Learned estimates of DFT results for known or invented materials (not simulated directly).

We ran ML-r2SCAN+U on a neutral missing Fe atom in rhombohedral Fe3GeMoO8Zn (R-3) (under iron-rich conditions) and found that its energy of formation is 1.46 eV.
We ran ML-r2SCAN on a neutral Au vacancy in Sr2PtAu (Amm2) (Au-rich) and found that its energy of formation is 1.53 eV.
We ran ML-r2SCAN+U on a neutral missing O atom in monoclinic Mg3O5Ta (P21/m) (under oxygen-rich conditions) and found that its energy of formation is 6.26 eV.
When a neutral missing Cu atom in tetragonal Al8Cu4Er (I4/mmm) (under copper-rich conditions) is calculated with ML-r2SCAN, the energy of formation is 0.90 eV.